Surrogate-model predictions

[estimated HSE06] cubic Sc2O3 (Ia-3, cubic), Mo_i diffusion, bixbyite, q = +6: migration barrier = 2.24 eV
[surrogate HSE06] hexagonal La2O3 (P-3m1, trigonal), complex formed by lanthanum-site cadmium and lanthanum-site tin (remark: shallow levels aren't counted): transition level ε(4−/2−) measured from the VBM = 4.94 eV
[estimated HSE06] tetragonal GeO2, complex formed by a germanium-on-oxygen antisite and germanium-site lithium: pairing energy (Ge_O^{0} + Li_Ge^{3-} -> (Ge_O-Li_Ge)^{3-}, energy released on pairing) = 1.06 eV
[ML-HSE06] bixbyite In2O3 (Ia-3), Zn on In's site next to interstitial N: pairing energy (neutral pair from neutral constituents, energy released on pairing) = 2.3 eV
[ML-r2SCAN] HfSiO4 (I41/amd), Ar migration by the interstitial mechanism, zircon-type, charge 0: migration barrier = 0.23 eV
[ML-predicted HSE06] zinc blende GaAs, complex formed by an arsenic-on-gallium antisite and the lithium interstitial: pairing energy (E_F = E_v + E_g/2, energy released on pairing) = 0.14 eV
[ML-predicted HSE06] diamond (C), complex formed by the hydrogen interstitial and the nitrogen interstitial: pairing energy (neutral pair from neutral constituents, energy released on pairing) = 3.65 eV
[estimated r2SCAN] ZnTe (F-43m), Zr migration by the interstitial mechanism, zinc-blende, charge +2: migration barrier = 1.45 eV
[ML-HSE06] α-SnO (P4/nmm), C on O's site next to F on O's site: pairing energy (E_F = E_v + E_g/2, energy released on pairing) = 0.11 eV
[ML-predicted HSE06] zincite (ZnO), complex formed by oxygen-site nitrogen and zinc-site yttrium (remark: shallow levels aren't counted): transition level ε(+/4+) measured from the VBM = 0 eV
[ML-estimated HSE06] monoclinic HfO2 (P21/c), Al on Hf's site next to interstitial Ni (remark: shallow levels aren't counted): transition level ε(−/0) measured from the VBM = 3.64 eV
[surrogate HSE06] diamond cubic Si (Fd-3m), Al on Si's site next to F on Si's site (remark: shallow levels aren't counted): transition level ε(+/2+) measured from the VBM = 0.41 eV
[surrogate HSE06] zinc blende CdTe (F-43m, cubic), complex formed by cadmium-site gallium and cadmium-site magnesium: pairing energy (Ga_Cd^{+} + Mg_Cd^{0} -> (Ga_Cd-Mg_Cd)^{+}, energy released on pairing) = 0.06 eV
[ML-predicted HSE06] β-Si3N4 (P63/m), Hf on Si's site next to interstitial Be: pairing energy (neutral pair from neutral constituents, energy released on pairing) = 1.09 eV
[ML-predicted HSE06] zinc blende GaP, complex formed by gallium-site carbon and gallium-site zirconium (remark: shallow levels aren't counted): transition level ε(0/2+) measured from the VBM = 1.11 eV
[estimated HSE06] θ-Al2O3, complex formed by aluminum-site calcium and aluminum-site indium: pairing energy (neutral pair from neutral constituents, energy released on pairing) = 0.05 eV